MnScN<sub>2</sub> in No. 59
functional: ML-r²SCAN+rVV10
average lattice thermal conductivity κ<sub>L</sub> at 300 K without isotope scattering (Boltzmann transport equation, r2SCAN): 20.5 W/m·K

La<sub>3</sub>Sb<sub>2</sub>Au<sub>2</sub>Si<sub>4</sub> in No. 71
functional: ML-r²SCAN
B<sub>0</sub>: 84 GPa

VP<sub>2</sub>RhO<sub>8</sub> in No. 62
functional: ML-r²SCAN
average lattice thermal conductivity κ<sub>L</sub> at 300 K without isotope scattering (Boltzmann transport equation, r2SCAN): 12.1 W/m·K

RaZnO<sub>2</sub> in No. 152, substitutional vanadium on the Zn site
functional: ML-HSE06
remark: further charges may be stable
(+/0) donor level above the valence band: 3.32 eV

MgTiO<sub>3</sub> in No. 161, N<sub>O</sub> defect
functional: ML-r²SCAN with HSE06 band edges
remark: further charges may be stable
(+/0) donor level above the valence band: 1.95 eV

Ga<sub>2</sub>GeS in No. 122, S<sub>Ge</sub> defect, at the defect's most favorable μ limit
functional: ML-r²SCAN with HSE06 band edges
remark: further charges may be stable
defect formation energy with E<sub>F</sub> halfway between the VBM and CBM: 1.04 eV

PdS in P42/m, N on S's site, in the growth that favours it most
functional: ML-r²SCAN with HSE06 band edges
remark: further charges may be stable
defect formation energy with E<sub>F</sub> halfway between the VBM and CBM: 3.63 eV

amorphous Sb14Nb6Se64Te16
functional: ML-r²SCAN with HSE06's shift
remark: a learned potential made the glass; this method failed a lab check
predicted optical band gap E<sub>g</sub> from the Tauc plot: 0.99 eV